film of tetragonal Si₃Ge(112) [diamond structure (110)] on rhombohedral RhF₃(101̄4)
functional: ML-r2SCAN+rVV10 with HSE06 band edges
E_c(Si₃Ge) - E_c(RhF₃): -0.8 eV

Sm2TiMnAlSiAu2 [Pm]
functional: ML-DFT (r2SCAN)
remark: 4f moments left out
magnitude of the spin polarisation of the Fermi-level density of states: 1 %

ordered Cs₀.₇₅Rb₀.₂₅H [#139]
functional: ML-r2SCAN+rVV10
effective hole mass parallel to the ab plane: 0.7 m_0

C₃Ca₂Cs₂O₉ [#199]
functional: ML-r2SCAN+SOC
bandgap (r2SCAN, SOC included): 5.6 eV

Tl3HCo2Se6 [Cc]
functional: ML-r2SCAN+rVV10 shifted to the HSE06 gap
α_dir(589 nm): 25 per μm

Cs₂PbTe₂ [#72], at 300 K
functional: ML-DFT (r2SCAN)
lattice thermal conductivity at a grain size of 100 nm: 0.35 W m-1 K-1

GaP₀.₅As₀.₅–ZnS₀.₆₈₇₅Se₀.₀₆₂₅Te₀.₂₅ heterointerface on a (001) In₀.₄₃₇₅Ga₀.₅₆₂₅P substrate
functional: ML-HSE06+SOC
predicted energy gap of ZnS₀.₆₈₇₅Se₀.₀₆₂₅Te₀.₂₅: 2.2 eV

O₄SnTi [#2], at 300 K
functional: ML-DFT (r2SCAN)
lattice thermal conductivity κ_L: 9 W m-1 K-1

W4Ba13 [C2/m]
functional: ML-DFT (r2SCAN)
elastic stiffness C33: 27 GPa

Ba₆FI₂N₃ [#164]
functional: ML-r2SCAN+rVV10
c-axis hole mass m_h,c: 5 m_0

Mg₂O₈PRb₃Ti [#95]
functional: ML-DFT (r2SCAN)
Debye temperature from the mean phonon frequency: 700 K

ZnMnAl4S8 [P-4]
functional: ML-r2SCAN shifted to the HSE06 gap
threshold energy for direct absorption of 1 per micrometer: 4.2 eV

La₄Ru₂Sn₅ [#12]
functional: ML-DFT (r2SCAN)
daylight transmittance of a 10 nm film: 25 %

NaAlW2O8 [C2/c]
functional: ML-DFT (r2SCAN)
zero-point energy: 74 meV per atom

Cu₃Au(111) in contact with LiYF₄(101)
functional: ML-r2SCAN+rVV10
remark: this method failed a lab check
work of adhesion W_ad (at most 2γ_metal): 0.44 J/m^2

MgPt₂Sr₂ [#43]
functional: ML-DFT (r2SCAN)
smallest principal value of unscreened ħω_p: 2.7 eV

Sr2Ca2Ni3C5 [C2/m]
functional: ML-DFT (r2SCAN)
elastic stiffness C66: 17 GPa

Mg2Ni12Pd7 [P-6]
functional: ML-DFT (r2SCAN)
resistivity–mean free path product along the worst axis: 15 ×10⁻¹⁶ Ω m²

CdClO₂Y [#11]
functional: ML-r2SCAN+rVV10
cohesive energy including spin-orbit coupling: 5.1 eV/atom

B₂CoMn₂O₆ [#14]
functional: ML-r2SCAN+U
relative change in magnetic moment per unit volumetric strain, (dM/M)/(dV/V): 0.1

Co₂Ga₃RhTi₃ [#189]
functional: ML-DFT (r2SCAN)
remark: probably metallic, and in good metals electrons carry most of the heat
lower limit of lattice thermal conductivity: 1.2 W m-1 K-1

CuFeGa₂Pd₄ [#123]
functional: ML-DFT (r2SCAN)
optical dielectric constant (real part, 633 nm): -4

BiGaO₃ [#14]
functional: ML-r2SCAN+U and HSE06
reflectivity below the band gap: 0.12

Ca₂Co₃Ni₄PdPt₆ [#38]
functional: ML-DFT (r2SCAN)
DOS(E_F) (with SOC): 0.7 per eV per atom